According to ML-r²SCAN+rVV10, amorphous HfO2-TiO2-La2O3 (39 mol% TiO2 and 2.6 mol% La2O3, balance HfO2) (remark: a learned potential made the glass) has an energy of formation ΔEf of -3.59 eV atom⁻¹.
At the ML-r²SCAN+rVV10 level, amorphous Al25Sb27Se36Te12 (remark: a learned potential made the glass) shows an energy of formation ΔEf of -0.49 eV atom⁻¹.
According to ML-r2SCAN, amorphous W51Al49 (remark: a learned potential made the glass) has an energy of formation ΔEf of 0.17 eV atom⁻¹.
According to ML-r²SCAN+rVV10, amorphous Se75Te22Ge3 (remark: a learned potential made the glass) has an energy of formation ΔEf of 0.08 eV atom⁻¹.
At the ML-r²SCAN+rVV10 level, amorphous Sb33Ga15Te52 (remark: a learned potential made the glass) shows an energy of formation ΔEf of -0.08 eV atom⁻¹.
According to ML-r²SCAN+rVV10, amorphous TiO2-In2O3 (26.6 mol% In2O3, balance TiO2) (remark: a learned potential made the glass) has an energy of formation ΔEf of -2.79 eV atom⁻¹.
According to ML-r2SCAN, amorphous Fe54B17Co15Zr14 (remark: a learned potential made the glass) has an energy of formation ΔEf of -0.03 eV atom⁻¹.
According to ML-r²SCAN+rVV10, amorphous C45Fe28Si27 (3.256 g/cm3) (remark: a learned potential made the glass) has an energy of formation ΔEf of 0.36 eV atom⁻¹.
At the ML-r²SCAN+rVV10 level, amorphous Zr0.55Hf0.45O0.88N0.75 (remark: a learned potential made the glass) shows an energy of formation ΔEf of -2.73 eV atom⁻¹.
At the ML-r²SCAN+rVV10 level, amorphous Al38Sc32Cu30 oxide (remark: a learned potential made the glass) shows an energy of formation ΔEf of -2.94 eV atom⁻¹.
At the ML-r²SCAN+rVV10 level, amorphous In46Zn45Sn9 oxide (remark: a learned potential made the glass) shows an energy of formation ΔEf of -1.68 eV atom⁻¹.
At the ML-r²SCAN+rVV10 level, amorphous La oxynitride with 32% N (remark: a learned potential made the glass) shows an energy of formation ΔEf of -2.83 eV atom⁻¹.
At the ML-r²SCAN+rVV10 level, amorphous Hf94Ge6 oxide (remark: a learned potential made the glass) shows an energy of formation ΔEf of -3.62 eV atom⁻¹.
According to ML-r²SCAN+rVV10, amorphous P45Te28Ca23Se4 (remark: a learned potential made the glass) has an energy of formation ΔEf of -0.52 eV atom⁻¹.
At the ML-r2SCAN level, amorphous Fe84B11C5 (remark: a learned potential made the glass) shows an energy of formation ΔEf of 0.11 eV atom⁻¹.
According to ML-r²SCAN+rVV10, amorphous B58H25N17 at 2.078 g/cm³ (remark: a learned potential made the glass) has an energy of formation ΔEf of -0.25 eV atom⁻¹.
At the ML-r²SCAN+rVV10 level, amorphous ZrO2-TiO2-Bi2O3-HfO2 (26.4 mol% TiO2, 19.8 mol% HfO2 and 9.9 mol% Bi2O3, balance ZrO2) (remark: a learned potential made the glass) shows an energy of formation ΔEf of -3.24 eV atom⁻¹.
According to ML-r²SCAN+rVV10, amorphous Ta64As19W17 oxide (remark: a learned potential made the glass) has an energy of formation ΔEf of -2.61 eV atom⁻¹.
At the ML-r²SCAN+rVV10 level, amorphous BaO-doped Al2O3 (24.6 mol% BaO) (remark: a learned potential made the glass) shows an energy of formation ΔEf of -3.26 eV atom⁻¹.
According to ML-r2SCAN, amorphous Hf68B19Ta7Fe6 (remark: a learned potential made the glass) has an energy of formation ΔEf of -0.09 eV atom⁻¹.
According to ML-r²SCAN+rVV10, amorphous Si0.58B0.35N0.07 (2.093 g/cm3) (remark: a learned potential made the glass) has an energy of formation ΔEf of 0.22 eV atom⁻¹.
According to ML-r²SCAN+rVV10, amorphous Nb64Mg36 oxide (remark: a learned potential made the glass) has an energy of formation ΔEf of -2.91 eV atom⁻¹.
According to ML-r²SCAN+rVV10, amorphous P45Y33H22 (2.331 g/cm3) (remark: a learned potential made the glass) has an energy of formation ΔEf of -1.01 eV atom⁻¹.
At the ML-r²SCAN+rVV10 level, amorphous Al2O3-HfO2-SiO2 (23.5 mol% HfO2 and 8.4 mol% SiO2, balance Al2O3) (remark: a learned potential made the glass) shows an energy of formation ΔEf of -3.29 eV atom⁻¹.
At the ML-r²SCAN+rVV10 level, amorphous In61Mg19Zn17Ga3 oxide (remark: a learned potential made the glass) shows an energy of formation ΔEf of -1.92 eV atom⁻¹.
At the ML-r²SCAN+rVV10 level, amorphous HfO2-PbO-SiO2 (38 mol% PbO and 17 mol% SiO2, balance HfO2) (remark: a learned potential made the glass) shows an energy of formation ΔEf of -2.87 eV atom⁻¹.
According to ML-r2SCAN, amorphous Pt67B14Hf11Cu8 (remark: a learned potential made the glass) has an energy of formation ΔEf of -0.51 eV atom⁻¹.
According to ML-r²SCAN+rVV10, amorphous Zr64Al20P16 oxide (remark: a learned potential made the glass) has an energy of formation ΔEf of -3.38 eV atom⁻¹.
According to ML-r²SCAN+rVV10, amorphous Sb42Te35In23 (remark: a learned potential made the glass) has an energy of formation ΔEf of -0.07 eV atom⁻¹.
According to ML-r²SCAN+rVV10, amorphous Sn57Zr20Al15Ga8 oxide (remark: a learned potential made the glass) has an energy of formation ΔEf of -2.33 eV atom⁻¹.
According to ML-r²SCAN+rVV10, amorphous Se47Ge27As26 (remark: a learned potential made the glass) has an energy of formation ΔEf of -0.09 eV atom⁻¹.
According to ML-r²SCAN+rVV10, amorphous Li2O-SiO2-WO3-SnO2 (29 mol% Li2O, 18.1 mol% WO3 and 15.5 mol% SnO2, balance SiO2) (remark: a learned potential made the glass) has an energy of formation ΔEf of -2.49 eV atom⁻¹.